# Estimates from a network trained on simulations for materials that may not exist (not first-principles results)

| Crystal | Symmetry | System | Method | Remark | Result |
|---|---|---|---|---|---|
| Ca2Mg6PdRh | P2_1/m | - | ML-DFT (r2SCAN) | - | longitudinal elastic wave velocity (vl) 4.7 km/s |
| CaLaMg18Pd8Au7 | Cm | - | ML-DFT (r2SCAN) | - | estimated band gap with SOC 0.0 eV |
| Cd2Ge2As3P | C2 | H interstitial (H_i) | ML-hybrid DFT (HSE06) | further charges may be stable | donor level (+1/0) below Ec 0.0 eV |
| SrBiMgTaO6 | Pc | Sn-on-Bi substitution (SnBi), in the growth limit that most favours this defect | ML-r2SCAN with HSE06 band edges | further charges may be stable | defect formation energy ΔHD,q (q = 0, EF = EV) 1.8 eV |
| Y3Ga2N6 | P6_3mc | - | ML-DFT (r2SCAN) | - | interband part of Im ε(ω) at a photon energy of 0.5 eV 18 |
| ScY7O12 | I212121 | - | ML-DFT (r2SCAN) | - | elastic constant C11 234 GPa |
| O16H18Cu4I4N6 | P-1 | - | ML-r2SCAN+rVV10 shifted to the HSE06 gap | - | direct-transition absorption onset at α = 10 × 10⁴ cm⁻¹ 3.6 eV |
| NiMnYO6 | Immm | - | ML-r2SCAN+U | - | heat capacity per unit mass at constant volume and 298 K 0.56 J/(g K) |
| Sc12MnGa3Pd5Rh9 | R-3m | - | ML-DFT (r2SCAN) | - | spin polarization P at the Fermi energy 0 % |
| InVCl2F | P4/mmm | - | ML-r2SCAN+U shifted to the HSE06 gap | - | ideal solar cell efficiency for a 0.5 μm thick absorber with direct absorption only 7 % |
| MnPbCl4 | C2/m | - | ML-r2SCAN shifted to the HSE06 gap+SOC | - | Abbe number Vd 20 |
| BeTe(100)/MgTe(10-10) | - | - | ML-r2SCAN+rVV10 | - | shortest nearest-neighbour distance across the interface 2.4 Å |
| Hf2TiSe4 | C2/m | - | ML-DFT (r2SCAN) | - | average volume per atom 22 Å3/atom |
| Ba2YAgS4 | P2/m | - | ML-DFT (r2SCAN) | - | hole DOS effective mass 1.1 m_e |
| Ca6Zn8FeCoPt4 | P-1 | - | ML-DFT (r2SCAN) | - | ε″(633 nm) 17 |
| InCu(TeO3)2Cl | P2_1/c | - | ML-DFT (r2SCAN) | - | VB1–VB2 splitting in the spin channel of the VBM 0.00 eV |